tetragonal PdZnAl4As4 (I-4), Te_Al, growth conditions most conducive to defect formation by ML-r2SCAN with HSE06 band edges (remark: further charges may be stable) => formation energy for E_F in the middle of the band gap 2.40 eV
ScGa2/GaN (0001) interface by ML-r2SCAN with HSE06 band edges (remark: this method failed a lab check) => electron Schottky barrier 0.72 eV